amorphous Pb21.7Al13.7La8.9O55.7 by ML-r²SCAN with HSE06's shift (remark: a learned potential made the glass; this method failed a lab check) -> estimated Tauc gap 3.0 eV
amorphous calcium-indium-titanium (58 at.% Ca, 29 at.% In and 13 at.% Ti) by ML-r²SCAN+rVV10 (remark: a learned potential made the glass) -> energy of formation ΔEf -0.1 eV/atom
Rb2Cd9Ba4O14 (C2/m) by ML-GW (G₀W₀@r²SCAN) -> estimated band gap 2.3 eV
NiSn2F8 (#12) by ML-r²SCAN+U -> B0 49 GPa